Estimated by a model fitted to DFT

compound & theory & work of separation [J/m²] \\
\hline
P-3m1 TiTe2(0001) on I41md NbP(001) & ML-r²SCAN+rVV10 & 2.11 \\